Output of a DFT surrogate for real and hypothetical materials (not calculations):

We ran ML-r2SCAN+rVV10 on glassy titanium lithium oxide (Li/(Ti+Li) = 0.5) (remark: a learned potential made the glass) and found that its Young modulus is 100 GPa.
When amorphous Se64Sn20S16 oxide is calculated with ML-r2SCAN+rVV10 (remark: a learned potential made the glass), the Young modulus is 44.6 GPa.
We ran ML-r2SCAN+rVV10 on amorphous Ti54La21Si13Hf12 oxide (remark: a learned potential made the glass) and found that its Young modulus is 106 GPa.
We ran ML-r2SCAN+rVV10 on glassy silicon tantalum barium gallium oxide (Ta/(Si+Ta+Ba+Ga) = 0.25, Ba/(Si+Ta+Ba+Ga) = 0.11, Ga/(Si+Ta+Ba+Ga) = 0.05) (remark: a learned potential made the glass) and found that its Young modulus is 63 GPa.